Zr2Hg3In3 (P4mm)
functional: ML-DFT (r2SCAN)
bare Drude plasma energy: 4.17 eV

junction between Zn0.1875Cd0.8125Se and AlAs0.9375P0.0625 (substrate: ZnSe(110))
functional: ML-HSE06 with spin–orbit coupling
estimated band gap of the second layer: 2.00 eV